Estimated by a model fitted to DFT

[surrogate HSE06] monoclinic HfO2, complex of a single N atom replacing O and interstitial Fe at nearest-neighbour separation (remark: shallow levels aren't counted): transition level above valence band (+6/+5) = 0.63 eV
[ML-HSE06] corundum (Al2O3), vacancy of Al next to interstitial O (remark: shallow levels aren't counted): +3/+2 level relative to the VBM = 0.22 eV